Surrogate-model predictions

Fm-3m Ni(100)/Pnma GeS(100) interface by ML-predicted r2SCAN+rVV10 (remark: this method failed a lab check: work of separation) => work of separation per unit area 1.94 J m-2
P6₃/mmc Mg(10-11)/P2₁3 ZrOS(110) interface by ML-predicted r2SCAN+rVV10 (remark: this method failed a lab check: work of separation) => work of separation per unit area 1.14 J m-2
P4/mbm Ta₃B₂(111)/I-42d CdSiAs₂(110) interface by ML-predicted r2SCAN+rVV10 (remark: this method failed a lab check: work of separation) => work of separation per unit area 2.77 J m-2
P6₃/mmc NiSb(0001)/P6₃/mmc Pt₂Si₃(0001) interface by ML-predicted r2SCAN+rVV10 => work of separation per unit area 3.89 J m-2
Pnma Pt₂Ge₃(001)/Pnma IrSi(011) interface by ML-predicted r2SCAN+rVV10 => work of separation per unit area 2.94 J m-2
Fm-3m Co(100)/Cmcm LaRh(111) interface by ML-predicted r2SCAN+rVV10 => work of separation per unit area 2.9 J m-2
Im-3m W(110)/I4₁/a CaWO₄(001) interface by ML-predicted r2SCAN+rVV10 (remark: this method failed a lab check: work of separation) => work of separation per unit area 1.53 J m-2
Imm2 Cu₂GeTe₃(121)/Fd-3m ZnAl₂O₄(111) interface by ML-predicted r2SCAN+rVV10 (remark: this method failed a lab check: work of separation) => work of separation per unit area 1.4 J m-2
TiAl(101) deposited on La-terminated La₂SiO₅(010) by ML-predicted r2SCAN+rVV10 (remark: this method failed a lab check: a work of adhesion's change between two substrates) => interface separation energy 1.46 J m-2
Fm-3m YP(100)/P-3m1 La₂O₃(0001) interface by ML-predicted r2SCAN+rVV10 (remark: this method failed a lab check: work of separation) => work of separation per unit area 0.98 J m-2
Pnma Ru₂Si(001)/P4/mmm CuAu(110) interface by ML-predicted r2SCAN+rVV10 => work of separation per unit area 3.05 J m-2
K(110) deposited on LaAlO₃(10−10) by ML-predicted r2SCAN+rVV10 (remark: this method failed a lab check: a work of adhesion's change between two substrates) => interface separation energy 0.53 J m-2